Machine-learning estimates (not first-principles results):

Task: estimate the ML-r2SCAN+rVV10 with HSE06 band edges result for Sb(0001) on Sn-ended SrSnO3(010) (orthorhombic perovskite structure).
Answer: electron barrier 1.05 eV

Task: estimate the ML-r2SCAN+rVV10 with HSE06 band edges result for a palladium(001)/rock salt-type strontium oxide (001) stack.
Answer: electron barrier 2.67 eV

Task: estimate the ML-r2SCAN+rVV10 with HSE06 band edges result for a platinum(111)/A-type sesquioxide-type lanthanum oxide (0001) stack.
Answer: electron barrier 3.19 eV

Task: estimate the ML-r2SCAN+rVV10 with HSE06 band edges result for a palladium(111)/wurtzite-type zinc oxide (10−10) stack.
Answer: electron barrier 0.67 eV

Task: estimate the ML-r2SCAN+rVV10 with HSE06 band edges result for a cadmium(0001)/orthorhombic perovskite-type sodium tantalate (001) stack.
Answer: electron barrier 0.11 eV

Task: estimate the ML-r2SCAN+rVV10 with HSE06 band edges result for a magnesium(0001)/Pb-ended tetragonal perovskite-type lead titanate (100) stack.
Answer: electron barrier 0.75 eV

Q: What does ML-r2SCAN+rVV10 with HSE06 band edges give for a molybdenum(110)/Pb-ended tetragonal perovskite-type lead titanate (100) stack?
A: The electron barrier is 0.69 eV.

Task: estimate the ML-r2SCAN+rVV10 with HSE06 band edges result for an iron(110)/rock salt-type lithium fluoride (110) stack.
Answer: electron barrier 5.52 eV

Q: What does ML-r2SCAN+rVV10 with HSE06 band edges give for a CuZn(110)/X1 oxyorthosilicate-type lanthanum oxyorthosilicate (−101) stack?
A: The electron barrier is 2.81 eV.

Task: estimate the ML-r2SCAN+rVV10 with HSE06 band edges result for an iridium(001)/gallium oxide (0001) (corundum type) stack.
Answer: electron barrier 1.94 eV

Q: What does ML-r2SCAN+rVV10 with HSE06 band edges give for a zinc(0001)/orthorhombic perovskite-type lanthanum scandate (100) stack?
A: The electron barrier is 2.24 eV.

Task: estimate the ML-r2SCAN+rVV10 with HSE06 band edges result for K(110) on ZrO2(001) (tetragonal zirconia structure).
Answer: electron barrier 0.46 eV

Task: estimate the ML-r2SCAN+rVV10 with HSE06 band edges result for W(110) on LaGaO3(010) (orthorhombic perovskite structure).
Answer: electron barrier 2.07 eV

Task: estimate the ML-r2SCAN+rVV10 with HSE06 band edges result for Os(0001) on KCl(110) (rock salt structure).
Answer: electron barrier 2.87 eV

Q: What does ML-r2SCAN+rVV10 with HSE06 band edges give for a CuAu(101)/thortveitite-type scandium disilicate (110) stack?
A: The electron barrier is 2.22 eV.

Q: What does ML-r2SCAN+rVV10 with HSE06 band edges give for a copper(111)/orthorhombic perovskite-type lanthanum scandate (100) stack?
A: The electron barrier is 2.44 eV.